Estimates, from a fitted model

# ML-estimated band-gap energy [eV]; ML-estimated mean atomic volume [Å³/atom]; ML-estimated fusion temperature [K]; ML-estimated thermal conductivity [W/(cm K)]
La0.2Bi0.8Mn7O12: 1.22 10.5 1676 0.0306
PrZn0.94Mn0.06PO: 1.59 17.8 1781 0.0309
MoCs0.001Se1.999 (P63/mmc): 1.40 20 1531 0.301
Rb4Dy2TiW3O16: 3.36 15.9 1569 0.0107
Sr3Er2Bi4O12: 2.94 16.5 1515 0.0110
Ta3Br8: 0.72 27 904 0.0143
Rb3Cu2Bi5Te10 (Pnnm): 0.32 34 891 0.0054
Na2Cd0.01Be3.99B4O11: 6.59 9.8 1263 0.0355
ErV2Bi0.25La0.75O8: 3.12 14.0 1784 0.0362
Nd3Tl3Ge2I4O17: 3.23 16.8 1211 0.0096
GaCl2.7F0.3: 5.73 28 392 0.0145
RbNaSe: 2.70 31 1083 0.0127
tantalum tribromide (Pmmn): 0.86 28 858 0.0169
Ca4SbPO: 1.61 24 1818 0.0178
KGd(Te2O5)2: 3.60 16.7 1154 0.0120
Lu2ZnSe4: 1.86 26 1713 0.0214
K3Pt2Cu3S7: 1.31 21 1010 0.0129
Cd0.5Te0.55Al0.5Sb0.45: 1.80 31 1183 0.0315
Cs0.2Rb1.8PtI6O18: 2.41 16.2 725 0.0097
Ba4InAgTe6: 1.59 36 1391 0.0059
In0.17Ga0.83As0.9P0.1: 1.33 23 1289 0.063
SrMnSiS4: 3.29 23 1386 0.0159
Sr0.8Ba0.2S: 3.99 28 2308 0.0399
Fe(CAs)2: 1.52 17.2 864 0.095